Learned estimates of DFT results (not first-principles results).

Task: estimate the ML-r²SCAN result for ReCa on amorphous HfO2 with 4.5 O/nm² between them (remark: a learned potential made the glass; this method failed a lab check).
Answer: effective work function 3.34 eV

Q: What does ML-r²SCAN give for the (20-1) CrI2·2H2O surface (C2/m) (from the bulk band edges)?
A: The ionization potential is 4.63 eV.

Q: What does ML-HSE06+SOC give for the Ga0.875Al0.125As/AlP heterojunction, pseudomorphic on InP(001) (remark: this method failed a lab check)?
A: The hole barrier from the first layer into the second is 0.73 eV.

Q: What does ML-r2SCAN+rVV10 with HSE06 band edges give for NiAl(110) bonded to KCl(110)?
A: The electron barrier is 3.09 eV.

Task: estimate the ML-r2SCAN+rVV10 result for the (02-1) surface of LiGaHg3Te3I3 (P-1).
Answer: surface energy 0.24 J/m2

Task: estimate the ML-r²SCAN result for Rh3Pt2BiInLu5Ba (P-6m2).
Answer: shear modulus 31.3 GPa

Task: estimate the ML-r2SCAN with HSE06 band edges result for O substituting for As in LaAs2 (Cc) (in the growth that favours it most) (remark: further charges may be stable).
Answer: formation energy with Fermi level in mid gap 1.78 eV

Q: What does ML-r2SCAN+rVV10 with HSE06 band edges give for Li on Ca's site in CaAgSbTe3 (P21/m) (remark: further charges may be stable)?
A: The transition level above valence band (0/-1) is 0.00 eV.